Neural-network predictions for materials that may not exist (not calculations):

Task: estimate the ML-r²SCAN+rVV10 result for TaRu(111) (P4/mmm) grown on Cr(100) (Im-3m) (remark: this method failed a lab check).
Answer: work of separation 4.29 J/m²

Q: What does ML-r²SCAN+rVV10 give for Mg(0001) (P6_3/mmc) grown on KYS2(0001) (R-3m), fit 4 (remark: this method failed a lab check)?
A: The work of separation is 0.17 J/m².

Task: estimate the ML-r²SCAN+rVV10 result for Gd2BiO2(001) (I4/mmm) grown on MgO(100) (Fm-3m), fit 2 (remark: this method failed a lab check).
Answer: work of separation 0.44 J/m²

Task: estimate the ML-r²SCAN+rVV10 result for VRh3(110) (Pm-3m) grown on Ca4As2O(001) (I4/mmm) (remark: this method failed a lab check).
Answer: work of separation 2.16 J/m²